Estimated by a model fitted to DFT

Ta2N(0001) [P-31m] deposited on HfB2(10-11) [P6/mmm] was studied in ML-r2SCAN+rVV10, where its work of separation equals 5 J m⁻².

NiAl(111) [Pm-3m] deposited on SmSI(0001) [R-3m] was studied in ML-r2SCAN+rVV10 (remark: this method failed a lab check: work of separation), where its work of separation equals 0.5 J m⁻².

Within ML-r2SCAN+rVV10, Pbcn Mo2C(010) on P6/mmm HfB2(0001) is found to have a work of separation of 5.2 J m⁻².

Within ML-r2SCAN+rVV10, Fm-3m Rb2SnCl6(100) on Fm-3m SrO(100) is found to have a work of separation of 0.2 J m⁻².

P21 HfZrO4(001) [ferroelectric hafnia (100)] on Pnnm OsP2(010) was studied in ML-r2SCAN+rVV10, where its work of separation equals 1.3 J m⁻².

C-terminated Ti3AlC(001) with a La(001) overlayer was studied in ML-r2SCAN+rVV10 (remark: this method has passed no lab check, and failed one on pairs that react), where its work of separation equals 2.1 J m⁻².

Within ML-r2SCAN+rVV10, Ta(110) on YAlO3(001) (orthorhombic perovskite structure) (remark: this method failed a lab check: a work of adhesion's change between two substrates) is found to have a work of separation of 2.1 J m⁻².

P42/mnm MgH2(110) on F-43m AlSb(110) was studied in ML-r2SCAN+rVV10, where its work of separation equals 0.9 J m⁻².